Estimates for ideal, clean interfaces

When Y4C5(100)/YGa2(11-20) is calculated with estimated r²SCAN+rVV10, the work of separation is 1.5 J m-2.
We ran estimated r²SCAN+rVV10 on Ir2P(110)/MnF2(100) (remark: this method failed a lab check: work of separation) and found that its work of separation is 0.6 J m-2.
We ran estimated r²SCAN+rVV10 on SiO2(100) [P4_12_12]/RbLuO2(10-14) and found that its work of separation is 2 J m-2.
We ran estimated r²SCAN+rVV10 on tetragonal BaTiO3(100)/Si(110) and found that its work of separation is 1.7 J m-2.
When Dy(10-11)/Ni2Ge(100) is calculated with estimated r²SCAN+rVV10, the work of separation is 3.3 J m-2.
When PtSn(10-10)/BaAg5(11-21) is calculated with estimated r²SCAN+rVV10, the work of separation is 1.6 J m-2.
When LiZn(100)/TiN(100) is calculated with estimated r²SCAN+rVV10, the work of separation is 2 J m-2.
When Ac(111)/CaGeN2(110) is calculated with estimated r²SCAN+rVV10 (remark: this method failed a lab check: work of separation), the work of separation is 2 J m-2.
When SrCaSi(100)/Sm2O2S(0001) is calculated with estimated r²SCAN+rVV10, the work of separation is 0.7 J m-2.
When ZrRh3(100)/AgScO2(01-12) is calculated with estimated r²SCAN+rVV10 (remark: this method failed a lab check: work of separation), the work of separation is 2.3 J m-2.
We ran estimated r²SCAN+rVV10 on Fd-3m LuIr2(100) on P63/m Nb3Te4(10-10) and found that its work of separation is 2.6 J m-2.
When Pd(111) on MgGa2O4(001) (spinel structure) is calculated with estimated r²SCAN+rVV10 (remark: this method failed a lab check: a work of adhesion's change between two substrates), the work of separation is 1.1 J m-2.
When MoB2(10-11)/NbSe2(0001) is calculated with estimated r²SCAN+rVV10, the work of separation is 2 J m-2.
When Ir(001)/TiSi2(010) (C49 structure) is calculated with estimated r²SCAN+rVV10 (remark: this method has passed no lab check, and failed one on pairs that react), the work of separation is 5.2 J m-2.
We ran estimated r²SCAN+rVV10 on P63/mmc Ti2InN(0001) on Fm-3m Co2FeSi(111) and found that its work of separation is 5.3 J m-2.
We ran estimated r²SCAN+rVV10 on Fe3O4(110)/Mg2GeO4(110) (remark: this method failed a lab check: work of separation) and found that its work of separation is 2.8 J m-2.
We ran estimated r²SCAN+rVV10 on F-43m InP(110) on Pna21 BiInO3(010) and found that its work of separation is 1.4 J m-2.
When CoPt(100)/CaMoO4(001) is calculated with estimated r²SCAN+rVV10 (remark: this method failed a lab check: work of separation), the work of separation is 1.4 J m-2.
When Sn(100)/PbF2(111) (fluorite type) is calculated with estimated r²SCAN+rVV10 (remark: this method failed a lab check: a work of adhesion's change between two substrates), the work of separation is 0.4 J m-2.
We ran estimated r²SCAN+rVV10 on Ti3AlN(110)/WN(10-10) and found that its work of separation is 4.3 J m-2.
We ran estimated r²SCAN+rVV10 on Im-3m Nb(110) on P21212 Pd7Se4(010) and found that its work of separation is 3.8 J m-2.
When InTe(111)/NiSi(111) is calculated with estimated r²SCAN+rVV10, the work of separation is 1.7 J m-2.
We ran estimated r²SCAN+rVV10 on Mo5Si3(110)/NiSi(001) and found that its work of separation is 3.7 J m-2.
We ran estimated r²SCAN+rVV10 on YPd3(111)/ThSe(100) and found that its work of separation is 2.1 J m-2.
When V8N(100)/rock-salt NbN(100) is calculated with estimated r²SCAN+rVV10, the work of separation is 4 J m-2.
When RbIO3(11-20)/CaCd2P2(0001) is calculated with estimated r²SCAN+rVV10, the work of separation is 0.5 J m-2.
We ran estimated r²SCAN+rVV10 on I4/mcm Ta2Si(112) on P63/mcm Ta5N6(0001) and found that its work of separation is 3.9 J m-2.
When NbSe2(0001)/TlF(001) is calculated with estimated r²SCAN+rVV10 (remark: this method failed a lab check: work of separation), the work of separation is 0.4 J m-2.
We ran estimated r²SCAN+rVV10 on I41/amd HfSiO4(100) on R-3m CuInO2(01-12) and found that its work of separation is 1.5 J m-2.
When Im-3m Mo(110) on I-42m Zr3GeO8(001) is calculated with estimated r²SCAN+rVV10 (remark: this method failed a lab check: work of separation), the work of separation is 2.4 J m-2.
We ran estimated r²SCAN+rVV10 on Fdd2 Ba3P4(110) on Pca21 PtGeSe(100) and found that its work of separation is 1.1 J m-2.
When Al(111)/YTaO4(010) (M′-fergusonite type) is calculated with estimated r²SCAN+rVV10 (remark: this method failed a lab check: a work of adhesion's change between two substrates), the work of separation is 0.8 J m-2.